Typical value at room temperature, ML-estimated band gap of Rb0.96Cs0.04H2I3O9: 4.09 electronvolts
Input parameters for VAgBr2O8: ML-estimated band gap = 2.07 eV